hexagonal Y₁₀Ga₃Bi₃ (101̄0) surface (P6̄2m) | ML-r2SCAN meta-GGA | surface energy: 1.03 J/m2
monoclinic Y₆AlPtC (101̄) surface (P2₁/m) | ML-r2SCAN meta-GGA | surface energy: 1.14 J/m2
Na2TlW2Mo2O12 (Cm), (011) surface | ML-r2SCAN meta-GGA | surface energy: 0.91 J/m2
orthorhombic Ca(NH₃)₂Cl₂ (101) surface (Imma) | ML-r²SCAN+rVV10 | surface energy: 0.27 J/m2
hexagonal ordered Hf₀.₅Ti₀.₅Be₂ (0001) surface (P6/mmm) | ML-DFT (PBEsol) | surface energy: 2.55 J/m2
rhombohedral Fe₄Ga₃Ge (43̄1̄1) surface (R3) | ML-r2SCAN meta-GGA | surface energy: 1.40 J/m2
Hf2MgW3 (P-3m1), (12-32) surface | ML-r2SCAN meta-GGA | surface energy: 2.11 J/m2
cubic RaBaCaIrO₆ (210) surface (F4̄3m) | ML-r2SCAN meta-GGA | surface energy: 1.16 J/m2
orthorhombic YSi₁₁Ni₂W₃ (010) surface (Pca2₁) | ML-r²SCAN+rVV10 | surface energy: 1.95 J/m2
MgTe (Pnna), (001) surface | ML-r2SCAN meta-GGA | surface energy: 0.25 J/m2
hexagonal AuSn₄ (213̄0) surface (P6̄m2) | ML-r2SCAN meta-GGA | surface energy: 0.40 J/m2
Li2PtSn2 (I41/amd), (101) surface | ML-r2SCAN meta-GGA | surface energy: 0.70 J/m2